Surrogate-model predictions

[ML-HSE06] w-AlN, nearest-neighbour configuration of Zr at a site normally held by Al and substitutional Mn on the Al site (remark: shallow levels aren't counted): +1/0 ionization level above the VBM = 1.75 eV
[ML-HSE06] monoclinic HfO2, C on the Hf sublattice adjacent to substitutional Li on the Hf site: neutral binding energy = 1.5 eV
[ML-estimated HSE06] zinc-blende InP (F-43m), Fe_In-Cr_i complex: binding energy (attraction positive) for Fe_In(0) + Cr_i(+1) → Fe_In–Cr_i(+1) = 0.88 eV
[ML-estimated HSE06] ZnTe (F-43m), interstitial C diffusion, zinc-blende, charge 0: migration barrier = 0.81 eV
[ML-estimated r2SCAN] Al2O3 (C2/m), C on Al moving with a neighbouring V_Al in the -2 charge state, θ-phase: kinetic barrier to long-range diffusion = 2.97 eV
[surrogate HSE06] β-Ga2O3 (C2/m), single Al atom replacing Ga as a nearest neighbour of Na substituting for Ga: energy lowering upon pairing, Al_Ga(0) + Na_Ga(0) → Al_Ga–Na_Ga(0) = 0.1 eV
[surrogate r2SCAN] YF3 (Pnma), mobile interstitial Cu in charge state +1, orthorhombic: activation energy for migration = 0.91 eV
[ML-HSE06] h-BN, complex of substitutional O on the N sublattice and interstitial Co: binding energy (Fermi level at the conduction band's bottom) = 1.48 eV
[ML-estimated HSE06] Hf0.5Zr0.5O2 in hafnia's polar orthorhombic form, with Hf and Zr in alternate (001) planes, P_O-F_i pair: E_B (neutral) = 2.9 eV
[surrogate HSE06 hybrid DFT] 3C-SiC (F-43m), Be on Si's site next to interstitial vanadium (V, which isn't a vacancy) (remark: shallow levels aren't counted): transition level below conduction band (+2/+1) = 1.99 eV
[surrogate HSE06] diamond-cubic Ge (Fd-3m), Pt_Ge-Be_i complex: pair binding energy (Pt_Ge(0) + Be_i(0) → Pt_Ge–Be_i(0)) = 1.44 eV
[ML-estimated HSE06] zinc-blende GaAs, complex of Al in place of one Ga atom and substitutional Al on the Ga sublattice: energy gain upon Al_Ga(0) + Al_Ga(0) → Al_Ga–Al_Ga(0) = -0.04 eV
[ML-HSE06] silicon, Be on Si's site next to interstitial Cu: neutral-state association energy = 2.17 eV
[estimated HSE06] hexagonal GaN, nearest-neighbour configuration of the La_Ga substitutional defect and Hf at a site normally held by Ga: binding energy (Fermi level at mid-gap) = 0.12 eV
[surrogate HSE06] InGaZnO4 (P2/m), Hf on Ga's site next to W on Ga's site, an ordered alloy: binding energy of the neutral pair = -0.14 eV
[ML-predicted HSE06] zinc-blende SiGe, Sn replacing a Ge atom next to interstitial Ni, an ordered alloy: binding energy at E_F = mid-gap = 0.07 eV
[ML-estimated HSE06] rutile GeO2, substitutional Ga on the Ge site paired with Se occupying one O site at nearest-neighbour distance: pair binding energy for a Fermi level at mid-gap = 0.05 eV
[surrogate HSE06] hexagonal La2O3, nearest-neighbour configuration of Hf occupying one La site and a single Ga atom replacing La: pair binding energy at total charge -1 = 0.48 eV
[surrogate HSE06] monoclinic ZrO2 (P21/c), interstitial H beside Zn on the Zr site (remark: shallow levels aren't counted): transition level above valence band (+1/-1) = 0.98 eV
[ML-r2SCAN] CdTe, N_Te–V_Te complex [-1], zinc-blende: diffusion barrier = 1.91 eV
[ML-estimated HSE06] hafnon, HfSiO4, O atom at an interstitial site beside Ta replacing a Si atom: pair binding energy at total charge +2 = -0.06 eV
[ML-predicted r2SCAN] MgO (Fm-3m), Te migration by the interstitial mechanism, rock-salt, charge -2: long-range migration barrier = 1.71 eV
[ML-estimated HSE06] zinc-blende ZnSe (F-43m), Y at a site normally held by Zn adjacent to the Al_Zn substitutional defect: binding energy of the complex formed via Al_Zn(+1) + Y_Zn(+1) → Al_Zn–Y_Zn(+2) = -0.27 eV
[ML-HSE06] α-quartz SiO2, As on Si's site next to interstitial Be (remark: shallow levels aren't counted): ε(+3/+1) − E_V = 1.19 eV
[ML-estimated HSE06] rutile TiO2 (P42/mnm), Ti_i interstitial beside C substituting for Ti: binding energy (positive if they attract) (C_Ti(-2) + Ti_i(+2) → C_Ti–Ti_i(0)) = 2.55 eV
[surrogate r2SCAN] In2O3 (Ia-3), Co_i^+1, bixbyite: migration barrier = 1.06 eV
[ML-predicted r2SCAN] LaAlO3 (R-3c), Mn on interstitial sites [0], rhombohedral: migration barrier = 1.46 eV
[surrogate HSE06] SnO2 (P42/mnm), Ta migration by the interstitial mechanism, rutile, charge +2: kinetic barrier to long-range diffusion = 1.55 eV
[ML-estimated HSE06] wurtzite BeO, substitutional F on the O site in the first coordination shell of substitutional P on the Be site (remark: shallow levels aren't counted): transition level below conduction band (-2/-4) = 0.67 eV
[ML-estimated HSE06] sinoite (Si2N2O), Ga_Si substitutional defect in the first coordination shell of a single Ag atom replacing Si: binding energy of the -3 complex = -1.02 eV
[ML-estimated HSE06] MoS2, interstitial Al carrying total charge +3, bulk 2H: migration enthalpy = 1.26 eV
[ML-HSE06] wurtzite ZnO, Li on Zn's site next to interstitial N: energy released by the reaction Li_Zn(-1) + N_i(+2) → Li_Zn–N_i(+1) = 1.98 eV